Estimates for ideal, clean interfaces

LaRh₂ (111) (Fd3̄m)/YB₁₂ (111) (Fm3̄m) interface / ML-estimated r2SCAN+rVV10 / ideal work of separation 4.53 J m-2
NbAu₂ (101̄0) (P6/mmm)/TiRe (100) (Pm3̄m) interface / ML-estimated r2SCAN+rVV10 / ideal work of separation 6.32 J m-2
Ir (111)–InTaO₄ (010) interface / ML-estimated r2SCAN+rVV10 (remark: this method failed a lab check: a work of adhesion's change between two substrates) / ideal work of separation 1.6 J m-2
YSi (010) (Cmcm)/MgB₂ (101̄0) (P6/mmm) interface / ML-estimated r2SCAN+rVV10 / ideal work of separation 2.8 J m-2
TiH₂ (101) (I4/mmm)/LaRu₂ (111) (Fd3̄m) interface / ML-estimated r2SCAN+rVV10 / ideal work of separation 1.96 J m-2
AgGaTe₂ (110) (I4̄2d)/TiO₂ (100) (P4₂/mnm) interface / ML-estimated r2SCAN+rVV10 / ideal work of separation 0.48 J m-2
Ca (111) (Fm3̄m)/TiSe₂ (0001) (P3̄m1) interface / ML-estimated r2SCAN+rVV10 / ideal work of separation 2.01 J m-2
I41md TaAs(103) on I-42d CuInSe2(101) / ML-estimated r2SCAN+rVV10 (remark: this method failed a lab check: work of separation) / ideal work of separation 0.88 J m-2
Pd (001)–CoSi (110) interface / ML-estimated r2SCAN+rVV10 (remark: this method has passed no lab check, and failed one on pairs that react) / ideal work of separation 3.92 J m-2
Fe₃C (010) (Pnma)/MgB₂ (101̄0) (P6/mmm) interface / ML-estimated r2SCAN+rVV10 / ideal work of separation 5.14 J m-2
Co₂MnGe (110) (Fm3̄m)/CaSe (100) (Fm3̄m) interface / ML-estimated r2SCAN+rVV10 (remark: this method failed a lab check: work of separation) / ideal work of separation 1.04 J m-2
Ta₂Ni (101) (I4/mcm)/Ge (100) (Fd3̄m) interface / ML-estimated r2SCAN+rVV10 (remark: this method failed a lab check: work of separation) / ideal work of separation 3.49 J m-2